Machine-learning estimates, not calculations

estimated r2SCAN+rVV10 run on cubic ZrO2(110)/half-Heusler YNiSb(110) junction finished: ideal work of separation = 2.03 J/m^2